These calculated values have been blurred a little, so none is exact.

What does approximate DFT (r2SCAN) give for the E_mig for 3D diffusion of Hf(i) diffusion in Si (elemental silicon) (q=+1, unpaired electrons: 3) (remark: If the spin changes on the way, to 1 unpaired electrons, the barrier in r2SCAN could be as low as 2.18 eV; If the spin changes on the way, to 1 unpaired electrons, the barrier in HSE06 could be as low as 2.21 eV)? about 2.40 eV.
Evaluating the VBM of the first layer relative to the second layer for the AlxGa1−xN (x = 0.4375)/AlxGa1−xN (x = 0.625) interface on AlN(10−10) (remark: this method failed a lab check: barrier for holes) with approximate HSE06+SOC gives about 0.35 eV.
With the approximate hybrid DFT (HSE06) functional, the E_bind for Fermi level at the valence band maximum (> 0 is attractive) for a complex of a Zn vacancy defect and S substituting for O in ZnO (zinc monoxide) (remark: S_O–v_Zn(+4) can rearrange into a lower defect; S_O–v_Zn(+4) may not be converged; S_O–v_Zn can rearrange into a lower defect; the host may rearrange around S_O(+2)) works out to 5.96 eV.
Modelling Mo3Cr on top of a-ZrO2 (remark: a learned potential made the glass) with approximate DFT (r2SCAN), one finds that the work of separation with slabs frozen at the interface geometry is about 2.94 J/m^2.
Going by approximate hybrid DFT (HSE06), the E_bind for (N(O)–Zr(Ga))^{••} from N(O)^{•} + Zr(Ga)^{•} (> 0 is attractive) for a complex of Zr substituting for Ga and N substituting for O in beta-gallium sesquioxide (#12) should be -0.31 eV.
For Cu on Ga's site next to Zn on Ga's site in zinc-blende GaAs (F-43m), approximate hybrid DFT (HSE06) gives the (−/2−) charge transition level below the CBM as 0.9 eV.
For the InAs1−xSbx (x = 0.75)/In0.875Al0.125As0.375Sb0.625 interface on InAs0.25Sb0.75(001) (remark: a layer has next to no gap), we find the approximate HSE06+SOC CBM of the second layer relative to the first layer to be about 0.18 eV.
With exchange and correlation described by approximate hybrid DFT (HSE06), the segregation energy E_seg from the Al0.5Ga0.5As interior for interfacial As-site Bi in the Al0.5Ga0.5As/GaAs(001) heterostructure (incorporated dose: 1.56x10^14 at/cm2) is about -0.20 eV.
Question: For a complex of Cl substituting for O and Cl substituting for O in beta-gallium sesquioxide (#12), what is the ΔE relative to the closest pair (lowest found, q = +2, d = 3.92 Å) in approximate DFT (r2SCAN)? Answer: about -0.12 eV.
Going by approximate hybrid DFT (HSE06), the (+/0) charge transition level above the VBM for a complex of Ti substituting for Si and a Si antisite on the C site in 4H-carborundum should be about 0.7 eV.
As for a complex of an O vacancy defect and Mg substituting for Hf in m-hafnium(IV) oxide, the E_bind for neutral defects (> 0 is attractive) with approximate hybrid DFT (HSE06) comes out at about 7.22 eV.
For a complex of a Ga vacancy defect and Li substituting for Zn in monoclinic InGaZnO4 (indium gallium zinc oxide) (#10, chemically ordered alloy) (remark: Li_Zn–v_Ga(-3) can rearrange into a lower defect; Li_Zn–v_Ga can rearrange into a lower defect; v_Ga(-2) can rearrange into a lower defect; v_Ga can rearrange into a lower defect), the approximate DFT (r2SCAN) E_bind for (Li(Zn)–Vac(Ga))′′′ from Li(Zn)′ + Vac(Ga)′′ (> 0 is attractive) is -0.4 eV.
